## AgPd₄Nb in No. 12
ML-r2SCAN results
predicted band gap: 0.00 eV

## a-Si₀.₈₁Al₀.₁₉O₁.₄₃₃N₀.₃₁₅
ML-r2SCAN with HSE06's shift results
remark: a learned potential made the glass; this method failed a lab check
predicted Tauc gap: 6.00 eV

## In3SnSiSbAs2 in R3m, (11-20) surface
ML-r2SCAN results
surface energy: 0.57 J/m²

## Ge (germanium) in No. 225, Sb at infinite dilution
ML-r2SCAN results
heat of solution from its element: 0.76 eV